# Learned estimates of DFT results for real and hypothetical materials (not simulated directly)

With ML-DFT-r2SCAN, we obtain for BaSc₆O₄(AsO₄)₄ in P1̄ a compression modulus of 99 GPa.

With ML-DFT-r2SCAN, we obtain for Ta₂N₃Cl in Fmmm a shear modulus of 42.5 GPa.

Calculations on the actinium molybdenum sulfide AcMo₆S₈ in R3̄ with ML-DFT-r2SCAN yield a formation energy per atom of -1.12 eV/atom.

With ML-DFT-r2SCAN, we obtain for Bi₆TiO₈(PO₄)₂ in C2 an electron band mass of 1.40 mₑ.

With ML-DFT-HSE06, we obtain for sulvanite-type Cu₃TaTe₄ an estimated E_gap of 1.71 eV.

With ML-r2SCAN+rVV10, we obtain for BL Nb₃IrS₈ (remark: this method failed a lab check) a work of separation of 0.354 J/m^2.

With ML-HSE06 with spin–orbit coupling, we obtain for an In₀.₅₆₂₅Al₀.₄₃₇₅As₀.₅Sb₀.₅/In₀.₆₂₅Al₀.₃₇₅As₀.₇₅Sb₀.₂₅ heterostructure, coherently strained to (001)-oriented GaP₀.₁₂₅Sb₀.₈₇₅ (remark: this method failed a lab check) a band offset VBM(first layer) − VBM(second layer) of 0.17 eV.

Calculations on Rb₂SiAs₂ (010) in Ibam (from the bulk band edges) with ML-DFT-HSE06 yield an ionization potential (IP) of 2.64 eV.

Calculations on CuB₂Te₄O₁₆ in P1̄ (300 K) with ML-DFT-r2SCAN yield a κL (isotopically pure) of 9.7 W/m-K.

With an ML model of a dielectric-dependent hybrid with spin–orbit coupling, we obtain for a SrGe₀.₂₅Zr₀.₇₅O₃/Sr₀.₅Pb₀.₅Zr₀.₅Sn₀.₅O₃ heterostructure, coherently strained to (001)-oriented KTaO₃ (remark: this method failed a lab check) a band offset CBM(second layer) − CBM(first layer) of -0.91 eV.

With ML-HSE06 with spin–orbit coupling, we obtain for a Ga₀.₅Al₀.₅As/In₀.₄₃₇₅Al₀.₅Ga₀.₀₆₂₅As heterostructure, coherently strained to (001)-oriented In₀.₈₁₂₅Al₀.₁₈₇₅As (remark: this method failed a lab check) a band offset CBM(second layer) − CBM(first layer) of -0.14 eV.

With ML-DFT-HSE06, we obtain for Mg₄In₂O₆(O₂) in Cm an estimated E_gap of 2.85 eV.

With ML-DFT-r2SCAN, we obtain for Sc₃Mo₂GeSi₂ in I4cm a shear modulus of 64 GPa.

With ML-r2SCAN+rVV10 with HSE06 band edges, we obtain for the Ba₄Ta₂O₉(101̄0) [P6₃/m]/CuGaS₂(101) [I4̄2d] interface a band offset VBM(film) − VBM(substrate) of -1.02 eV.

Calculations on the (001) surface of Cs2Ge7Sb in P-4m2 with ML-DFT-r2SCAN yield a surface energy σ of 0.29 J/m^2.

With ML-DFT-r2SCAN, we obtain for Al/Np site exchange in NpAl₂ intermetallic in Fd3̄m (charge: 0) an antisite pair formation energy (nearby sites) of 2.46 eV.